Output of a DFT surrogate for possibly hypothetical materials:

VGaCoO₄ (Imma, No. 74) by ML-r2SCAN -> hole mass 3.5 m_e
orthorhombic LaScO₃(100)/orthorhombic perovskite NaMgF₃(001) junction, coincidence cell 3 by ML-r²SCAN+rVV10 with HSE06 band edges -> valence offset (film less substrate) 3.28 eV
VCaBiO₅ (P2₁/c, No. 14), Sn dopant on a Bi site by ML-r²SCAN with HSE06 band edges (remark: further charges may be stable) -> transition level above valence band (0/-1) 2.42 eV
a-Se-Te-As (19 at.% Te and 12 at.% As, balance Se) by ML-r²SCAN+D3 (remark: a learned potential made the glass) -> predicted gap without tail states 1.28 eV
TbS (Pm-3m) by ML-r2SCAN -> shear modulus 43.6 GPa
amorphous hafnium titanium tantalum zirconium oxide (Ti/(Hf+Ti+Ta+Zr) = 0.25, Ta/(Hf+Ti+Ta+Zr) = 0.15, Zr/(Hf+Ti+Ta+Zr) = 0.08) by ML-r²SCAN with HSE06's shift (remark: a learned potential made the glass; this method failed a lab check) -> predicted Tauc gap 4.36 eV
TaCoN₂ (R3m, No. 160) by ML-r2SCAN -> predicted band gap 0.00 eV
SnSc₂O₄ (Pnma, No. 62), Sn hopping between interstitial positions, ion charge: 2, path: the easiest by ML-HSE06 on a learned potential's paths -> migration barrier 0.51 eV